ML-r2SCAN+rVV10 shifted to the HSE06 gap gives Rb3O4I (Imm2) a lowest photon energy with direct absorption coefficient α_dir ≥ 10 μm⁻¹ of 5.07 eV.
ML-r2SCAN shifted to the HSE06 gap predicts that YTaO4 (P21/c) has a lowest photon energy with direct absorption coefficient α_dir ≥ 10 μm⁻¹ of 5.52 eV.